Surrogate-model predictions

ML-predicted r2SCAN+rVV10 predicts that orthorhombic Si2N2O(110) covered by cubic HfB12(110) (remark: this method failed a lab check: work of separation) has a work of separation of 2.8 J/m².

ML-predicted r2SCAN+rVV10 gives trigonal La2O3(0001) covered by cubic TbAs(100) (remark: this method failed a lab check: work of separation) a work of separation of 0.8 J/m².

ML-predicted r2SCAN+rVV10 gives I4/mmm HfH2(101) on P-3m1 CaCd2Sb2(10-11) (remark: this method failed a lab check: work of separation) a work of separation of 0.9 J/m².

ML-predicted r2SCAN+rVV10 predicts that Fm-3m ScN(100) on P63/mmc BN(0001) has a work of separation of 0.3 J/m².

ML-predicted r2SCAN+rVV10 gives cubic MgCu2(100) covered by cubic VH2(111) a work of separation of 2 J/m².

ML-predicted r2SCAN+rVV10 gives orthorhombic TiB(001) covered by cubic V(100) a work of separation of 6.8 J/m².

ML-predicted r2SCAN+rVV10 predicts that P63/mmc Ti3AlC2(0001) on C2/m Zn2V2O7(110) (remark: this method failed a lab check: work of separation) has a work of separation of 4.3 J/m².

ML-predicted r2SCAN+rVV10 gives orthorhombic SrCaSn(100) covered by cubic Sc3InN(100) (remark: this method failed a lab check: work of separation) a work of separation of 1 J/m².

ML-predicted r2SCAN+rVV10 gives orthorhombic LaOS(201) covered by W(110) [Im-3m] (remark: this method failed a lab check: work of separation) a work of separation of 2.1 J/m².

ML-predicted r2SCAN+rVV10 gives P63/mmc ScTe(10-10) on I4/mmm Th2N2Te(101) (remark: this method failed a lab check: work of separation) a work of separation of 0.7 J/m².

ML-predicted r2SCAN+rVV10 predicts that P63/mmc V2AlC(0001) on Pca21 HfO2(210) (remark: this method failed a lab check: work of separation) has a work of separation of 2 J/m².

ML-predicted r2SCAN+rVV10 predicts that Sn(100) on TiAl-terminated Ti3AlN(111) (remark: this method has passed no lab check, and failed one on pairs that react) has a work of separation of 2.6 J/m².